Surrogate-model predictions

{"formula": "P6_3/mmc Hf (0001)/P6_3mc CdSe (10-10) stack", "xc": "ML-estimated r²SCAN+rVV10", "remark": "this method failed a lab check: work of separation", "W_sep [J m-2]": 2}
{"formula": "Pm-3m YbIn (100)/P-42_1c Pd4S (001) stack", "xc": "ML-estimated r²SCAN+rVV10", "W_sep [J m-2]": 3.9}